Estimated by a model fitted to DFT

Formula  Symmetry  Case  Functional  Remark  Result
In0.5Ga0.5As, with In and Ga in alternate (001) planes (the real alloy is mostly random)  -  nearest-neighbor pair of substitutional tantalum on the indium sublattice and substitutional phosphorus on the arsenic sublattice  ML-HSE06  -  binding energy (positive if they attract) (between neutral defects) 0.11 eV
HfO2  Pca21  C_Hf substitution paired with a chromium atom at an interstitial site  estimated HSE06  shallow levels aren't counted  -4/-5 level, VBM-referenced 5.63 eV
wurtzite BeO  P63mc  nearest-neighbor pair of an extra, interstitial F atom and Ag replacing a Be atom  ML-predicted HSE06  shallow levels aren't counted  position of the -2/-4 level above the VBM 9.11 eV
crystalline InGaZnO4, with Ga and Zn ordered in rows  -  Hf at a Zn site paired with Zn on the Ga site  surrogate HSE06  -  binding energy (positive if they attract) (Fermi level at the conduction band's bottom) 0.79 eV